Estimated by a model fitted to DFT

{"formula": "m-HfO2", "case": "lithium–sulfur defect pair (Li_{Hf}–S_{O})", "xc": "ML-estimated hybrid DFT (HSE06)", "pairing energy (Li_{Hf}′ + S_{O}•••••• → (Li_{Hf}–S_{O})•••••, energy cost of separating the pair) [eV]": 6.14}